Values estimated by a neural network for real and hypothetical materials

ML-r2SCAN, quasi-harmonic to first order gives Fe4 P2 Y1 [P4$_2$/mnm, tetragonal] a mean linear thermal expansion at 300 K by r2SCAN of 11.6 10⁻⁶/K.
ML-HSE06 predicts that a lead substitutional on bismuth ($\mathrm{Pb_{Bi}}$) in Bi2 Hf1 O6 Sr1 [R3, rhombohedral] (remark: further charges may be stable) has a transition level above valence band (0/-1) of 1.08 eV.
ML-r2SCAN+rVV10 predicts that a Sc (0001) contact to 1L PtS$_2$ has a unrelaxed work of separation of 5.45 J/m².
ML-r2SCAN predicts that Ca1 F6 Ti1 [C2/m, monoclinic] has a hole mass of 6.9 m_e.
ML-HSE06 + SOC gives the interface of GaAs$_{0.625}$Sb$_{0.375}$ with Al$_{0.1875}$Ga$_{0.8125}$P$_{0.5}$Sb$_{0.5}$ grown on GaAs(110) (remark: this method failed a lab check) an electron barrier from the first layer into the second of 0.08 eV.
ML-r2SCAN gives Ge2 K3 O13 Pa3 [P-62m, hexagonal] a hole mass of 2.84 m_e.
ML-r2SCAN predicts that O2 Pu1 [P2$_1$2$_1$2$_1$, orthorhombic] has a mean lattice thermal conductivity with one isotope of each element at 300 K by the Boltzmann equation in r2SCAN of 6.3 W/(m K).
ML-r2SCAN+rVV10 predicts that amorphous B38Se42Te20 (remark: a learned potential made the glass) has a density of 4.15 g/cm³.
ML-HSE06 + SOC predicts that In0.625Ga0.375As0.875P0.125/GaAs0.4375Sb0.5625 on In0.125Ga0.875As(001) (remark: this method failed a lab check) has a hole barrier from the first layer into the second of -0.53 eV.
ML-r2SCAN predicts that the (20-21) surface of Pb2S [P-3] has a work function of 3.73 eV.
an ML model of a learned potential gives a-Si$_4$As$_{24}$Te$_7$S$_{65}$ (at.%) a density of 2.87 g/cm³.
ML-r2SCAN+rVV10 predicts that a film of Pnma Ru$_2$Si (001) on R-3m YOF (0001) (remark: this method failed a lab check) has a work of separation of 0.49 J/m².
ML-r2SCAN+rVV10 gives C4 P1 Si3 [P-43m, cubic] an estimated band gap of 0.00 eV.
ML-r2SCAN gives Ag2MgInF7 [Imma] an electron effective mass of 0.52 electron masses.
ML-r2SCAN+rVV10 predicts that a film of Im-3m Na (110) on F-43m SiC (110) (remark: this method failed a lab check) has a work of separation of 1.39 J/m².
ML-r2SCAN gives a (010) slab of In1 Ir2 La2 [C2/c, monoclinic] a work function of 3.18 eV.